Estimates, from a fitted model

Panel (b): B11Li6Rb5S22, room-temperature ML-estimated energy gap 3.69 eV.
Panel (b): Yb3IO4, room-temperature ML-estimated dielectric constant 17.
Panel (b): Ca3Sb1.36Al0.64, room-temperature ML-estimated energy gap 0.86 eV.
Panel (b): PS2, room-temperature ML-estimated energy gap 3.03 eV.
Panel (b): SmZnAs0.9P0.1O, room-temperature ML-estimated energy gap 1.96 eV.
Panel (b): BiCl0.88F0.12MnNd [P4/nmm], room-temperature ML-estimated bulk modulus B 58 GPa.
Panel (b): DyKSe2, room-temperature ML-estimated energy gap 2.92 eV.
Panel (b): FeMnLaBaO6 (space group I4/mcm), room-temperature ML-estimated lattice parameter c 7.09 angstroms.
Panel (b): CuYbGeO (P4/nmm), room-temperature ML-estimated thermal conductivity 9.5 W/(m K).
Panel (b): Ce0.25Nd0.75B6 (Pm-3m), room-temperature ML-estimated lattice constant a 3.540 Å.
Panel (b): Ca2CoCu2Se2O2, room-temperature ML-estimated energy gap 1.89 eV.
Panel (b): Rb2SnBr5.27I0.73, room-temperature ML-estimated energy gap 2.13 eV.
Panel (b): CuNb2AsS10, room-temperature ML-estimated energy gap 1.12 eV.
Panel (b): Ba3In2Si3O12, room-temperature ML-estimated energy gap 4.36 eV.
Panel (b): Fe3Er2Si5, room-temperature ML-estimated atomic volume 14.90 Å³.
Panel (b): Cd2Os1.97Ru0.03O7, room-temperature ML-estimated energy gap 0.37 eV.